Q: What does ML-r²SCAN give for Nb5Ga3 in P63/mcm?
A: The vibrational free energy (50 K) is 32.9 meV/atom.

Q: What does ML-r²SCAN give for MnCo4Mg in F-43m?
A: The size of the spin polarisation at Fermi level is 62.1 %.

Task: estimate the ML-r²SCAN result for tetragonal MgIr<sub>2</sub>ZnSi in P4/nmm, #129.
Answer: bulk over shear modulus 2.72

Task: estimate the ML-r²SCAN result for trigonal CsKBa<sub>6</sub>Hf<sub>3</sub>Se<sub>14</sub> in P-3m1, #164.
Answer: gap slope with pressure -47 meV/GPa

Q: What does ML-HSE06 give for monoclinic Ca<sub>5</sub>MgSe<sub>6</sub> in C2/m, #12?
A: The birefringence is 0.000.

Task: estimate the ML-r²SCAN result for orthorhombic ScFeSn<sub>2</sub> in Cmcm, #63.
Answer: interband ε2 (1 eV) 30.5

Task: estimate the ML-r²SCAN result for Zn2Au8Mg in C2/m.
Answer: states at the Fermi level 0.241 per eV per atom

Task: estimate the ML-r²SCAN result for monoclinic Li<sub>6</sub>Sn<sub>2</sub>O<sub>7</sub> in C2/c, #15.
Answer: reflectance below the gap 0.081

Task: estimate the ML-r²SCAN result for Rb4NbCuPb3O5 in P4/mmm.
Answer: transverse sound speed 1.64 km/s

Task: estimate the ML-r2SCAN+U result for orthorhombic SrMnPdO<sub>4</sub> in Imma, #74.
Answer: Debye temperature of the mean phonon frequency 619 K

Q: What does ML-r²SCAN give for hexagonal Ti<sub>4</sub>CoNC<sub>2</sub> in P-6m2, #187?
A: The net moment is 0.001 μB/atom.

Q: What does ML-r2SCAN+rVV10 give for KRb4La2AgS6 in P21212, #18?
A: The net moment is 0.000 μB/atom.